Estimates, from a fitted model

Columns: ML-estimated band gap [electron-volts]; ML-estimated melting temperature T_m [K]; ML-estimated characteristic Debye temperature [kelvins]; ML-estimated dielectric constant; ML-estimated enthalpy of formation [eV atom⁻¹]
Ge₀.₁Pb₀.₉S₀.₄₅O₀.₅₅ 1.73 1020 167 39 -0.90
HPb3Br7 3.55 590 114 26 -0.85
BeH₈SeO₈ [I4̄c2] 5.90 433 344 4.6 -1.19
KNb₃S₂O₁₂ 3.43 1139 358 26 -2.26
Cu₂YAlS₄ 2.72 1406 320 11 -1.29
Gd₃TeO₆Br₃ 3.51 1625 262 13 -2.69
TlSbTeS 0.68 776 143 90 -0.28
CsSb₀.₃Bi₀.₇Te₂ 0.33 967 136 32 -0.62